Crystal	Symmetry	Functional	Remark	Highest optical phonon frequency at Γ [1/cm]
CsLiThSe3	Cmcm	ML-r2SCAN+rVV10	without LO-TO splitting	341